1. Al₂SiO₄Se [#57], neutral Vac_Se center, Se-rich: ML-r2SCAN total magnetic moment change ΔM -0.01 μ_B
2. Co₂Ta₉S₆ [#189], neutral Vac_S center, S-rich: ML-r2SCAN total magnetic moment change ΔM 0.01 μ_B
3. LiCrP₂S₇ [#5], neutral Vac_Cr center, Cr-rich: ML-r2SCAN total magnetic moment change ΔM 1.62 μ_B
4. Y₃SbSe₃ [#214], neutral Vac_Se center, Se-rich: ML-r2SCAN+rVV10 total magnetic moment change ΔM 0.00 μ_B